Predictions of a model fitted to DFT for materials that may not exist (not first-principles results).

[ML-r2SCAN+rVV10] R-3m Bi4Se3(0001) on P63/mmc Zn(0001) (remark: this method failed a lab check): interface separation energy = 0.53 J m-2
[ML-r2SCAN+rVV10] film of Pb2ZrTiO6(110) [I4mm] [perovskite (100)] on ZnSiAs2(110) [I-42d] (remark: this method failed a lab check): interface separation energy = 0.88 J m-2
[ML-r2SCAN+rVV10] P63/mmc Ti2AlN(0001) on Fm-3m NaF(100) (remark: this method failed a lab check): interface separation energy = 0.47 J m-2
[ML-r2SCAN+rVV10] film of Ba3SiO5(112) [I4/mcm] on MgGeAs2(100) [I-42d] (remark: this method failed a lab check): interface separation energy = 1.06 J m-2
[ML-r2SCAN+rVV10] film of NaCl(100) [Fm-3m] on RbLuSe2(0001) [R-3m] (remark: this method failed a lab check): interface separation energy = 0.12 J m-2
[ML-r2SCAN+rVV10] Fm-3m Rh(110) on Pm-3m LaMg(110) (remark: this method failed a lab check): interface separation energy = 4.28 J m-2
[ML-r2SCAN+rVV10] film of WB(001) [I4_1/amd] on Cu3TaSe4(100) [P-43m] (remark: this method failed a lab check): interface separation energy = 1.16 J m-2
[ML-r2SCAN+rVV10] Pbcn W2C(101) on Pnma ThSe2(101) (remark: this method failed a lab check): interface separation energy = 2.11 J m-2